Estimated by a model fitted to DFT

[ML-r2SCAN+rVV10] Pm-3m LaZn(110) on P4/mmm FePd(001): work of separation = 3 J/m²